At the ML-r2SCAN with HSE06's shift level, melt-quenched amorphous Ti-La-Ge-Si-O (cation ratio Ti:La:Ge:Si = 46:30:13:11) (remark: a learned potential made the glass; this method failed a lab check) shows an estimated Tauc optical gap of 4.43 eV.

At the ML-r²SCAN level, Ba3Li2Ca8In3 in I-4m2 shows an intraband plasma frequency of 1.38 eV.

According to ML-RPBE, a (10-11)-oriented surface of zirconium(II) oxide (ZrO) in #189 has a RPBE ΔE_ads(*H) of -0.72 eV.

At the ML-RPBE level, the CaZr3N4 (10-11) surface in #194 shows a RPBE ΔE_ads(*Cl) of -2.72 eV.

According to ML-r2SCAN+rVV10 with HSE06 band edges, a film of RuAl(110) on ZnAl2O4(001) (spinel type) has an n-type Schottky barrier of 2.51 eV.

According to ML-PBE0, Pb2As3O6Cl in #62 (remark: without LO-TO splitting) has a highest optical phonon frequency at Γ of 817 1/cm.

According to ML-r2SCAN+rVV10, the ThO2(110) [Fm-3m]/CdTe(110) [F-43m] interface (remark: this method failed a lab check) has a work of separation per unit area of 0.48 J/m2.

At the ML-HSE06 + spin-orbit coupling level, the In0.75Al0.25As0.375Sb0.625–In0.25Al0.375Ga0.375Sb heterointerface on InP(001) (remark: this method failed a lab check) shows an electron barrier from In0.75Al0.25As0.375Sb0.625 into In0.25Al0.375Ga0.375Sb of 0.37 eV.

At the ML-r²SCAN level, LuCa6Ta7O22 in #5 (temperature: 300) shows a directionally averaged lattice thermal conductivity κ_l at 300 K for a monoisotopic composition (Peierls–Boltzmann equation, r2SCAN) of 3.4 W m⁻¹ K⁻¹.

At the ML-r2SCAN+rVV10 with HSE06 band edges level, a film of AgMg(110) on BN(110) (zinc blende structure) shows an n-type Schottky barrier of 2.30 eV.

According to ML-HSE06, on the structure from r2SCAN+U, FeWO3 in #148 has a clamped-ion dielectric permittivity ε(∞) of 7.39.

According to ML-r2SCAN+rVV10, melt-quenched amorphous La-Al-Ti-O (cation ratio La:Al:Ti = 64:27:9) (remark: a learned potential made the glass) has a ρ of 5.44 g/cm3.

At the ML-HSE06 level, Ca3Al2O6 in R-3c shows an estimated bandgap of 5.55 eV.

According to an ML model of a dielectric-dependent hybrid + spin-orbit coupling, Ca0.5Pb0.5ZrO3/K0.5Na0.5SbO3 on SrTiO3(001) (remark: this method failed a lab check) has a hole barrier from Ca0.5Pb0.5ZrO3 into K0.5Na0.5SbO3 of 1.75 eV.

At the ML-HSE06 + spin-orbit coupling level, Si0.25Ge0.75/Si0.96875Ge0.03125 on Si0.75Ge0.25(001) (remark: this method failed a lab check) shows an electron barrier from Si0.25Ge0.75 into Si0.96875Ge0.03125 of -0.41 eV.

At the ML-HSE06 level, substitutional Co on the Al site in AgCd2AlTe4 in #121 (remark: further charges may be stable) shows a (-/0) thermodynamic transition level above the valence band edge of 0.18 eV.